# Values estimated by a neural network for possibly hypothetical materials (not simulated directly)

According to ML-r²SCAN+rVV10, rhombohedral bismuth telluride (0001) grown on cubic potassium chloride (100), lattice match 2 (remark: this method failed a lab check) has a work of separation of 0.18 J/m². According to ML-r²SCAN+rVV10, hexagonal Pm(0001) grown on tetragonal lanthanum copper oxyselenide (102) (remark: this method failed a lab check) has a work of separation of 1.77 J/m². According to ML-r²SCAN+rVV10, tetragonal indium(110) grown on cubic SrHg(100), lattice match 2 (remark: this method failed a lab check) has a work of separation of 1.40 J/m². At the ML-r²SCAN+rVV10 level, cubic gallium antimonide (110) grown on cubic yttrium platinum antimonide (110) (remark: this method failed a lab check) shows a work of separation of 1.55 J/m². At the ML-r²SCAN+rVV10 level, P213 CoSi(111) on P-3m1 MgAl2C2(0001) (remark: this method failed a lab check) shows a work of separation of 2.49 J/m². At the ML-r²SCAN+rVV10 level, Fm-3m BaS(100) on R-3m Cs2O(0001) (remark: this method failed a lab check) shows a work of separation of 0.19 J/m². According to ML-r²SCAN+rVV10, Pnma SrCaSi(101) on I-42m Cu2ZnSiTe4(001) (remark: this method failed a lab check) has a work of separation of 1.38 J/m². At the ML-r²SCAN+rVV10 level, orthorhombic osmium diphosphide (101) grown on tetragonal thulium oxyiodide (001) (remark: this method failed a lab check) shows a work of separation of 0.37 J/m². According to ML-r²SCAN+rVV10, hexagonal Hf5Al3N(0001) grown on hexagonal scandium diboride (0001) (remark: this method failed a lab check) has a work of separation of 5.90 J/m². At the ML-r²SCAN+rVV10 level, P-62m Pd2Si(10-10) on R-3m KPrO2(10-14) (remark: this method failed a lab check) shows a work of separation of 1.26 J/m². According to ML-r²SCAN+rVV10, rhombohedral sodium yttrium sulfide (0001) grown on hexagonal indium nitride (0001)A (remark: this method failed a lab check) has a work of separation of 1.15 J/m². At the ML-r²SCAN+rVV10 level, hexagonal rhodium monotelluride (10-10) grown on cubic strontium oxide (100) (remark: this method failed a lab check) shows a work of separation of 0.44 J/m². According to ML-r²SCAN+rVV10, cubic PrMg(110) grown on trigonal lithium hexafluorozirconate (10-10) (remark: this method failed a lab check) has a work of separation of 0.54 J/m². At the ML-r²SCAN+rVV10 level, tetragonal iron platinum (101) grown on cubic cadmium oxide (100) (remark: this method failed a lab check) shows a work of separation of 1.82 J/m². According to ML-r²SCAN+rVV10, hexagonal zinc sulfide (10-10) [4H polytype] grown on rhombohedral aluminum carbide (0001) (remark: this method failed a lab check) has a work of separation of 0.59 J/m². At the ML-r²SCAN+rVV10 level, orthorhombic V2B3(010) grown on cubic LaPd3(100), lattice match 4 (remark: this method failed a lab check) shows a work of separation of 4.16 J/m².